# Estimates from a network trained on simulations for possibly hypothetical materials (not first-principles results)

[ML-r²SCAN] Fe8 Ge2 Hf2 Si1 [P4/nmm]: phonon contribution to the Helmholtz free energy (T = 1000 K) = -348 meV/atom
[ML-r²SCAN] CaBiGaO5 [P-1]: phonon contribution to the Helmholtz free energy (T = 1000 K) = -238 meV/atom
[ML-r²SCAN] Ag3SbIr4S10 [Pc]: phonon contribution to the Helmholtz free energy (T = 1000 K) = -336 meV/atom
[ML-r²SCAN] Ag2 Ca6 Cd1 Ge1 S3 Se7 [C2/c]: phonon contribution to the Helmholtz free energy (T = 1000 K) = -442 meV/atom
[ML-r²SCAN+U+rVV10] C4H6CuO6 [P21/c]: phonon contribution to the Helmholtz free energy (T = 1000 K) = 4 meV/atom
[ML-r²SCAN] Be1 Hg1 S2 [Pna2₁]: phonon contribution to the Helmholtz free energy (T = 1000 K) = -329 meV/atom
[ML-r²SCAN] Ga1 Li1 O6 Si1 Ti1 [Cm]: phonon contribution to the Helmholtz free energy (T = 1000 K) = -156 meV/atom
[ML-r²SCAN+U] Cu1 O4 Sc2 [Imma]: phonon contribution to the Helmholtz free energy (T = 1000 K) = -203 meV/atom
[ML-r²SCAN+U] F6 Fe1 Pt1 [Fmm2]: phonon contribution to the Helmholtz free energy (T = 1000 K) = -281 meV/atom
[ML-r²SCAN+U] Ba1 Ni1 O8 S2 [C2/m]: phonon contribution to the Helmholtz free energy (T = 1000 K) = -185 meV/atom
[ML-r²SCAN] Ag3 H7 Th1 [P1]: phonon contribution to the Helmholtz free energy (T = 1000 K) = -147 meV/atom
[ML-r²SCAN] Ga1 Tl1 [R3̄m]: phonon contribution to the Helmholtz free energy (T = 1000 K) = -612 meV/atom